Predictions of a model fitted to DFT.

ML-r2SCAN+rVV10 run on tetragonal InGaSb₂(001) [zincblende (100)]/tetragonal Ca₄Sb₂O(001) interface (remark: this method failed a lab check) finished: work of separation (WoS) = 0.77 J/m²
ML-r2SCAN+rVV10 run on rhombohedral MgCN₂(011̄2)/orthorhombic LaFeO₃(100) interface (remark: this method failed a lab check) finished: work of separation (WoS) = 1.12 J/m²
ML-r2SCAN+rVV10 run on face-centered cubic Au(100)/cubic MgAu(100) interface, fit 2 (remark: this method failed a lab check) finished: work of separation (WoS) = 2.63 J/m²
ML-r2SCAN+rVV10 run on tetragonal Na₂HgO₂(110)/hexagonal BaAgSb(101̄2) interface (remark: this method failed a lab check) finished: work of separation (WoS) = 0.74 J/m²
ML-r2SCAN+rVV10 run on body-centered cubic Li(110)/hexagonal ScB₂(112̄0) interface, fit 3 (remark: this method failed a lab check) finished: work of separation (WoS) = 2.16 J/m²
ML-r2SCAN+rVV10 run on hexagonal BN(0001)/defect chalcopyrite ZnAl₂Te₄(100) interface (remark: this method failed a lab check) finished: work of separation (WoS) = 0.16 J/m²
ML-r2SCAN+rVV10 run on Pn-3m Cu2O(110) on Fm-3m NdS(100) (remark: this method failed a lab check) finished: work of separation (WoS) = 2.19 J/m²
ML-r2SCAN+rVV10 run on B32 LiGa(100)/rhombohedral YOF(0001) interface (remark: this method failed a lab check) finished: work of separation (WoS) = 0.47 J/m²